ML estimates for known or invented materials:

ML-HSE06 run on Ca4Ti6O19 (I23, cubic) finished: electronic permittivity = 3.99
ML-r2SCAN and r2SCAN+rVV10 run on SrGa2Te2S2 (Cccm, orthorhombic) finished: static permittivity = 11.0
ML-r²SCAN run on SbSnSe (P213) finished: shear modulus = 11.4 GPa
ML-r²SCAN run on largely disordered La3Cu/a-ZrO2 interface (remark: a learned potential made the glass) finished: unrelaxed work of separation = 4.28 J/m²
ML-r2SCAN+rVV10 with HSE06 band edges run on RbBSe3 (P21/c), interstitial H (remark: further charges may be stable) finished: transition level above valence band (+1/0) = 0.70 eV
ML-HSE06 run on Ca2Ge7O16 (P3m1) finished: predicted band gap = 4.85 eV
ML-r²SCAN run on LiNbRu2(331) slab (Fm-3m, cubic) finished: surface energy = 2.31 J/m2
ML-RPBE run on Li5Se2(111) slab (C2/c, monoclinic) finished: adsorption energy of H by RPBE = 0.12 eV
ML-HSE06 run on NaLaPdO3 (P3, trigonal) finished: electronic permittivity = 4.66
ML-HSE06 on a learned potential's paths run on Zn2HgSnS4 (Pmn2_1, orthorhombic), Zn vacancy hopping, ion charge: 1, path: the easiest finished: migration barrier = 1.15 eV
ML-r²SCAN run on HfAl2ZnN4 (P-3m1, trigonal), neutral N vacancy, N-rich finished: defect formation energy = 3.37 eV
ML-HSE06 run on HgV2TeO8 (P2_1/c, monoclinic) finished: predicted band gap = 3.39 eV
ML-r²SCAN run on BaSnTa2O7 (I-4m2, tetragonal) finished: hole mass = 1.10 m_e
ML-rev-vdW-DF2 run on SiCF8 (P-43m, cubic) finished: energy of formation = -2.48 eV/atom
ML-r²SCAN run on Li2Al2Mo3VO16 (Cmm2) finished: electronic permittivity by r2SCAN = 4.33
ML-HSE06, on the structure from r2SCAN+rVV10 run on iron thiosilicate (P-42m, tetragonal) finished: electronic permittivity in HSE06 = 5.90